Surrogate-model predictions

4H-silicon carbide, complex of Sn incorporated on the Si sublattice and Te incorporated on the C sublattice by estimated HSE06 -> pairing energy for Sn_Si (q = 0) + Te_C (q = +2) → (Sn_Si–Te_C) (q = +2) (positive if bound) -0.3 eV
baddeleyite (zirconia), complex of Ba incorporated on the Zr sublattice and Ge incorporated on the Zr sublattice by ML-HSE06 -> pairing energy for Ba_Zr (q = +1) + Ge_Zr (q = 0) → (Ba_Zr–Ge_Zr) (q = +1) (positive if bound) 1.41 eV
HfZrO4 [Pc], Na on Zr's site next to Re on Hf's site, an ordered alloy by ML-predicted HSE06 -> pairing energy for Na_Zr (q = -3) + Re_Hf (q = +1) → (Na_Zr–Re_Hf) (q = -2) (positive if bound) 0.7 eV
zinc-blende AlAs [F-43m], Zn on Al's site next to a vacancy of Al by estimated HSE06 -> pairing energy for Zn_Al (q = -1) + V_Al (q = +1) + h⁺ → (Zn_Al–V_Al) (q = +1) (positive if bound) 0.49 eV
m-hafnium oxide, complex of a Ni interstitial defect and an O interstitial by estimated HSE06 -> pairing energy for Niᵢ (q = +2) + Oᵢ (q = -2) → (Niᵢ–Oᵢ) (q = 0) (positive if bound) 1.61 eV
alpha-quartz SiO2 [P3221], As on O's site next to interstitial F by estimated HSE06 -> pairing energy for As_O (q = +2) + Fᵢ (q = +1) → (As_O–Fᵢ) (q = +3) (positive if bound) 3.52 eV
wurtzite gallium nitride, complex of Na incorporated on the Ga sublattice and Sn incorporated on the Ga sublattice by ML-predicted HSE06 -> pairing energy for Fermi level in the middle of the gap (positive if bound) 0.91 eV
rutile tin dioxide, complex of Ge incorporated on the Sn sublattice and Sb incorporated on the Sn sublattice by ML-estimated HSE06 -> pairing energy for neutral defects (positive if bound) 0.02 eV
IGZO [No. 10], complex of Al incorporated on the Ga sublattice and Ca incorporated on the Ga sublattice, ordered alloy structure by ML-predicted HSE06 -> pairing energy for neutral defects (positive if bound) 0.08 eV
hexagonal La2O3 [P-3m1], Al on La's site next to La on O's site by estimated HSE06 -> pairing energy for Al_La (q = +1) + La_O (q = +6) → (Al_La–La_O) (q = +7) (positive if bound) 1.29 eV
bixbyite scandium oxide, complex of Ti incorporated on the Sc sublattice and a vanadium interstitial defect by ML-HSE06 -> pairing energy for Ti_Sc (q = +1) + vanadiumᵢ (q = +3) → (Ti_Sc–vanadiumᵢ) (q = +4) (positive if bound) -0.45 eV
zinc-blende gallium phosphide, complex of Fe incorporated on the Ga sublattice and an O interstitial defect by ML-predicted HSE06 -> pairing energy for neutral defects (positive if bound) 0.22 eV
c-silicon, complex of Hf on a lattice site and a N interstitial defect by surrogate HSE06 -> pairing energy for Fermi level at the valence band maximum (positive if bound) 0.81 eV
tetragonal tin monoxide, complex of Ti incorporated on the Sn sublattice and W incorporated on the Sn sublattice by ML-estimated HSE06 -> pairing energy for neutral defects (positive if bound) -0.02 eV
zinc-blende gallium arsenide [No. 216], complex of F incorporated on the As sublattice and an As vacancy by surrogate HSE06 -> pairing energy for F_As (q = 0) + V_As (q = +1) → (F_As–V_As) (q = +1) (positive if bound) 1.25 eV
corundum (alumina), complex of Li incorporated on the Al sublattice and a Co interstitial defect by surrogate HSE06 -> pairing energy for neutral defects (positive if bound) 9.96 eV
wurtzite AlN [P63mc], As on N's site next to Zr on Al's site by estimated HSE06 -> pairing energy for As_N (q = +3) + Zr_Al (q = +1) → (As_N–Zr_Al) (q = +4) (positive if bound) -0.91 eV
ceria (CeO2) [Fm-3m], Sb on Ce's site next to Ta on Ce's site by surrogate HSE06 -> pairing energy for neutral defects (positive if bound) 0.77 eV
alpha-quartz GeO2 [P3121], In on Ge's site next to Sr on Ge's site by ML-predicted HSE06 -> pairing energy for neutral defects (positive if bound) 1.54 eV
bixbyite In2O3 [Ia-3], Be on In's site next to F on O's site by ML-predicted HSE06 -> pairing energy for Be_In (q = -1) + F_O (q = +1) → (Be_In–F_O) (q = 0) (positive if bound) 0.9 eV
zinc-blende Si₀.₅Ge₀.₅, complex of Sb incorporated on the Si sublattice and a Cr interstitial defect, ordered alloy structure by ML-HSE06 -> pairing energy for Fermi level at the valence band maximum (positive if bound) -0.35 eV
2H-molybdenum disulfide [No. 194], complex of Ge incorporated on the Mo sublattice and a H interstitial defect by ML-HSE06 -> pairing energy for Fermi level at the conduction band minimum (positive if bound) 0.83 eV
hafnium silicate [No. 141], complex of Ga incorporated on the Si sublattice and P incorporated on the Si sublattice by surrogate HSE06 -> pairing energy for Ga_Si (q = -1) + P_Si (q = +1) → (Ga_Si–P_Si) (q = 0) (positive if bound) 0.33 eV
zincite (zinc oxide), complex of C incorporated on the O sublattice and Ta incorporated on the Zn sublattice by surrogate HSE06 -> pairing energy for neutral defects (positive if bound) 2.27 eV
β-gallium oxide [No. 12], complex of Sn incorporated on the Ga sublattice and W incorporated on the Ga sublattice by ML-HSE06 -> pairing energy for Fermi level in the middle of the gap (positive if bound) -0.69 eV
sphalerite zinc selenide, complex of C incorporated on the Se sublattice and Sn incorporated on the Zn sublattice by ML-predicted HSE06 -> pairing energy for Fermi level in the middle of the gap (positive if bound) 2.31 eV
c-boron nitride, complex of Be incorporated on the B sublattice and a Ni interstitial defect by ML-HSE06 -> pairing energy for neutral defects (positive if bound) 4.56 eV
C [Fd-3m], P on C's site next to interstitial O by ML-estimated HSE06 -> pairing energy for P_C (q = +1) + Oᵢ (q = -2) → (P_C–Oᵢ) (q = -1) (positive if bound) 3.23 eV
cubic yttrium oxide, complex of Na incorporated on the Y sublattice and a F interstitial defect by ML-predicted HSE06 -> pairing energy for Na_Y (q = 0) + Fᵢ (q = 0) → (Na_Y–Fᵢ) (q = 0) (positive if bound) 1.25 eV
zinc-blende indium phosphide [No. 216], complex of Nb incorporated on the In sublattice and Sn incorporated on the In sublattice by ML-predicted HSE06 -> pairing energy for Nb_In (q = +1) + Sn_In (q = +1) → (Nb_In–Sn_In) (q = +2) (positive if bound) -0.25 eV
wurtzite beryllium oxide [No. 186], complex of In incorporated on the Be sublattice and a F interstitial defect by ML-estimated HSE06 -> pairing energy for In_Be (q = +1) + Fᵢ (q = 0) → (In_Be–Fᵢ) (q = +1) (positive if bound) 0.43 eV
Si2N2O [Cmc21], O on N's site next to interstitial vanadium (V, which isn't a vacancy) by estimated HSE06 -> pairing energy for Fermi level at the valence band maximum (positive if bound) -2.09 eV